Estimated by a model fitted to DFT

At the ML-r2SCAN+rVV10 level, P63/mmc Cr2AlC(0001) on C2/c Nb2O5(100) (remark: this method failed a lab check: work of separation) shows a work per unit area to separate the interface into two free surfaces of 2.64 J/m^2.
According to ML-r2SCAN+rVV10, the HoMg(110) (Pm-3m)/Ga(111) (Cmce) interface has a work per unit area to separate the interface into two free surfaces of 2.37 J/m^2.
According to ML-r2SCAN+rVV10, the SrS(100) (Fm-3m)/Li3NbO4(100) (I-43m) interface has a work per unit area to separate the interface into two free surfaces of 0.48 J/m^2.
According to ML-r2SCAN+rVV10, the TiO2(101) (P4_2/mnm)/PbO(100) (Pbcm) interface has a work per unit area to separate the interface into two free surfaces of 0.41 J/m^2.
At the ML-r2SCAN+rVV10 level, P63/mmc Na3P(0001) on Fm-3m CdF2(111) shows a work per unit area to separate the interface into two free surfaces of 0.76 J/m^2.
According to ML-r2SCAN+rVV10, the ThIr5(11-21) (P6/mmm)/TiAl(101) (P4/mmm) interface has a work per unit area to separate the interface into two free surfaces of 4.99 J/m^2.
According to ML-r2SCAN+rVV10, Ti(0001) on Y2SiO5(−111) (X2 oxyorthosilicate structure) (remark: this method failed a lab check: a work of adhesion's change between two substrates) has a reversible work per unit area to separate the interface into two free surfaces of 1.98 J/m^2.
At the ML-r2SCAN+rVV10 level, the CdBr2(0001) (P6_3mc)/GaN(10-10) (P6_3mc) interface shows a work per unit area to separate the interface into two free surfaces of 0.3 J/m^2.
At the ML-r2SCAN+rVV10 level, the LuIr2(111) (Fd-3m)/Ir2P(111) (Fm-3m) interface shows a work per unit area to separate the interface into two free surfaces of 3.86 J/m^2.
At the ML-r2SCAN+rVV10 level, the In(110) (I4/mmm)/LaYO3(001) (Pnma) interface (remark: this method failed a lab check: work of separation) shows a work per unit area to separate the interface into two free surfaces of 0.84 J/m^2.
According to ML-r2SCAN+rVV10, Im-3m Mo(110) on Im-3m Li(110) has a work per unit area to separate the interface into two free surfaces of 2.15 J/m^2.
At the ML-r2SCAN+rVV10 level, the LiZn(110) (Fd-3m)/PbSe(100) (Fm-3m) interface (remark: this method failed a lab check: work of separation) shows a work per unit area to separate the interface into two free surfaces of 1.05 J/m^2.
At the ML-r2SCAN+rVV10 level, the BaCO3(100) (Pnma)/GaF3(11-20) (R-3c) interface shows a work per unit area to separate the interface into two free surfaces of 1 J/m^2.
According to ML-r2SCAN+rVV10, the Fe(110) (Im-3m)/CuAl(10-1) (C2/m) interface has a work per unit area to separate the interface into two free surfaces of 3.37 J/m^2.
At the ML-r2SCAN+rVV10 level, the IrGe4(0001) (P3_121)/ZnGeP2(101) (I-42d) interface (remark: this method failed a lab check: work of separation) shows a work per unit area to separate the interface into two free surfaces of 1.63 J/m^2.
According to ML-r2SCAN+rVV10, the Ni(110) (Fm-3m)/PrHg(100) (Pm-3m) interface has a work per unit area to separate the interface into two free surfaces of 3.72 J/m^2.